Estimated by a model fitted to DFT

## hexagonal NbN (10-10)/tetragonal Ca4Sb2O (001)
surrogate r2SCAN+rVV10 results
remark: this method failed a lab check: work of separation
work per unit area to separate the interface into two free surfaces: 0.97 J/m2

## bcc Na (100)/orthorhombic Ti6Ge5 (010)
surrogate r2SCAN+rVV10 results
work per unit area to separate the interface into two free surfaces: 1.1 J/m2

## hexagonal Ru (0001)/L12 NbIr3 (111)
surrogate r2SCAN+rVV10 results
work per unit area to separate the interface into two free surfaces: 6.18 J/m2

## brownmillerite-type Ca2Al2O5 (010)/cubic SrO (100)
surrogate r2SCAN+rVV10 results
work per unit area to separate the interface into two free surfaces: 1.06 J/m2